B16 Os6 Ti1 V1 (space group Amm2, no. 38), migration of the B vacancy, path: the easiest; ML-r²SCAN on a learned potential's paths; migration barrier: 1.56 eV
junction between SrGeO3 and SrZrO3 grown on SrTiO3(001); an ML model of a dielectric-dependent hybrid + spin-orbit coupling (remark: this method failed a lab check); Ev(SrGeO3) - Ev(SrZrO3): 0.47 eV
junction between In0.1875Ga0.8125P and In0.4375Ga0.5625P grown on GaAs(001); ML-HSE06 + spin-orbit coupling (remark: this method failed a lab check); Ev(In0.1875Ga0.8125P) - Ev(In0.4375Ga0.5625P): 0.10 eV
K3Li3Ac4O9 (space group P21/m), (10-3) surface; ML-DFT (r2SCAN); surface energy per unit area: 0.63 J/m2
Ge1 Pb11 Sb4 Te16 (space group Cm, no. 8); ML-HSEsol; predicted VBM–CBM gap: 0.46 eV
amorphous Ta40Co37B16C7; ML-DFT (r2SCAN) (remark: a learned potential made the glass; the modulus is about 15% above a fully relaxed glass's); Young's modulus E: 203 GPa
GeSeO4 (space group Cmcm), (010) surface; an ML model of the study of adsorption in HSE06 (starting from r²SCAN's structures); HSE06 adsorption energy of H2O: -0.79 eV
junction between Al0.1875Ga0.8125As and In0.125Al0.875As grown on In0.75Al0.25As(001); ML-HSE06 + spin-orbit coupling (remark: this method failed a lab check); Ev(Al0.1875Ga0.8125As) - Ev(In0.125Al0.875As): 0.42 eV
MgGa2/AlP (001) interface; ML-DFT (r2SCAN); γ_int: 0.59 J/m2
Si/Al0.25Ga0.75As0.75Sb0.25 on In0.25Ga0.75As(001); ML-HSE06 + spin-orbit coupling (remark: this method failed a lab check); Ec(Al0.25Ga0.75As0.75Sb0.25) - Ec(Si): 0.79 eV
Cu1 O3 Ru1 (space group C2/m, no. 12); ML-DFT (r2SCAN); predicted VBM–CBM gap: 0.00 eV
Ca1 F9 Fe2 Tl1 (space group Cm, no. 8); ML-r²SCAN+U; predicted VBM–CBM gap: 3.26 eV
Al2 Ge1 Mg1 N4 (space group I-42m, no. 121), Ge on the Al site (Ge_Al), in the growth that favours it most; ML-r²SCAN with HSE06 band edges (remark: further charges may be stable); defect formation enthalpy with the Fermi energy at midgap: 0.03 eV
Ga2 Li2 S6 Si1 (space group Cc, no. 9); ML-DFT (r2SCAN); high-frequency dielectric constant ε∞: 4.62
1L arsenene in contact with Ni (111); ML-r²SCAN+rVV10 with HSE06 band edges (remark: this method failed a lab check); n-type Schottky barrier: 0.86 eV
a-Sn17.7W7.9Hf3.2Zn2.8O68.4; ML-r²SCAN with HSE06's shift (remark: a learned potential made the glass; this method failed a lab check); predicted Tauc-plot optical bandgap: 3.60 eV